Machine-learning estimates, not calculations

Crystal, Theory, Remark, Result
Co2MnGa(111) (Fm-3m) on Nb6C5(110) (C2/m), ML-r2SCAN+rVV10, -, interface separation energy 4.57 J m-2
PdGa(100) (P213) on SrZnF4(001) (I41/a), ML-r2SCAN+rVV10, this method failed a lab check: work of separation, interface separation energy 0.5 J m-2
RbHoO2(0001) (R-3m) on CsICl2(11-20) (R-3m), ML-r2SCAN+rVV10, -, interface separation energy 0.33 J m-2
NiPS3(001) (C2/m) on ScAl3N4(010) (Cm) [wurtzite (11-20)], ML-r2SCAN+rVV10, -, interface separation energy 0.51 J m-2
Ni(100) (Fm-3m) on ZnAl2S4(100) (Fd-3m), ML-r2SCAN+rVV10, this method failed a lab check: work of separation, interface separation energy 2.58 J m-2
Pm-3m NbO(100) on P63/mmc Tc(10-11), ML-r2SCAN+rVV10, -, interface separation energy 4.81 J m-2
P-6m2 MoP(10-11) on Pna21 MgGeN2(100), ML-r2SCAN+rVV10, this method failed a lab check: work of separation, interface separation energy 2.46 J m-2
NiAl(110) (Pm-3m) on SrGd2O4(001) (Pnma), ML-r2SCAN+rVV10, this method failed a lab check: work of separation, interface separation energy 1.17 J m-2
Hf(0001) deposited on Y-terminated YB2(0001) (aluminium diboride type), ML-r2SCAN+rVV10, "this method has passed no lab check, and failed one on pairs that react", work of interfacial separation per unit area 2.59 J m-2
YbIn(100) (Pm-3m) on ThTe(110) (Pm-3m), ML-r2SCAN+rVV10, -, interface separation energy 1.67 J m-2
AlTi4N3(0001) (P63/mmc) on Rb2PtCl6(111) (Fm-3m), ML-r2SCAN+rVV10, this method failed a lab check: work of separation, interface separation energy 1.89 J m-2
CaTiO3(100) (Pnma) on BiAlO3(11-20) (R3c), ML-r2SCAN+rVV10, -, interface separation energy 2.76 J m-2
TiN(001) on SrMoO4(112) (scheelite structure), ML-r2SCAN+rVV10, this method failed a lab check: a work of adhesion's change between two substrates, work of interfacial separation per unit area 0.75 J m-2
Pbcn V2C(111) on P6/mmm ThIr5(11-21), ML-r2SCAN+rVV10, -, interface separation energy 4.95 J m-2
BaAu2P4(011) (Fddd) on BAs(111)B (F-43m), ML-r2SCAN+rVV10, -, interface separation energy 1.59 J m-2
YPt3(100) (Pm-3m) on Mo3B2(110) (P4/mbm), ML-r2SCAN+rVV10, -, interface separation energy 5.24 J m-2
MgH2(110) (P42/mnm) on CdGeAs2(101) (I-42d), ML-r2SCAN+rVV10, -, interface separation energy 0.49 J m-2
V(100) (Im-3m) on Ni3Sn4(100) (C2/m), ML-r2SCAN+rVV10, -, interface separation energy 3.79 J m-2
TiSi2(111) (Fddd) on LuNbO4(110) (C2/c), ML-r2SCAN+rVV10, this method failed a lab check: work of separation, interface separation energy 0.9 J m-2
InGaN2(010) (Pmc21) [wurtzite (10-10)] on AlInN2(110) (Pmc21) [wurtzite (10-10)], ML-r2SCAN+rVV10, -, interface separation energy 3.9 J m-2
NbAs2(001) (C2/m) on Cs(100) (Im-3m), ML-r2SCAN+rVV10, -, interface separation energy 1.07 J m-2
Ba3In2O6(001) (I4/mmm) on La2Hf2O7(110) (Fd-3m), ML-r2SCAN+rVV10, -, interface separation energy 0.84 J m-2
CuGaS2(101) (I-42d) on InGaN2(100) (Pmc21) [wurtzite (11-20)], ML-r2SCAN+rVV10, -, interface separation energy 1.07 J m-2
P42/mnm MoO2(100) on Fm-3m Ar(110), ML-r2SCAN+rVV10, this method failed a lab check: work of separation, interface separation energy 0.17 J m-2
Ni3Sn4(20-1) (C2/m) on PbI2(0001) (P63mc), ML-r2SCAN+rVV10, this method failed a lab check: work of separation, interface separation energy 0.33 J m-2
TmAu(110) (Pm-3m) on BeSe(110) (F-43m), ML-r2SCAN+rVV10, this method failed a lab check: work of separation, interface separation energy 1.37 J m-2
Ta5B6(010) (Cmmm) on BaSnF6(10-10) (R-3), ML-r2SCAN+rVV10, this method failed a lab check: work of separation, interface separation energy 0.89 J m-2
HoTe(100) (Fm-3m) on Co(0001) (P63/mmc), ML-r2SCAN+rVV10, -, interface separation energy 2.14 J m-2
SrCuAs(10-10) (P63/mmc) on Ca2PI(10-14) (R-3m), ML-r2SCAN+rVV10, -, interface separation energy 1 J m-2
YGe(010) (Cmcm) on V2AlC(10-10) (P63/mmc), ML-r2SCAN+rVV10, -, interface separation energy 1.87 J m-2
I41md TaAs(001) on Im-3m Li(100), ML-r2SCAN+rVV10, -, interface separation energy 1.45 J m-2
RuB2(001) (Pmmn) on Y2C(0001) (R-3m), ML-r2SCAN+rVV10, -, interface separation energy 3.13 J m-2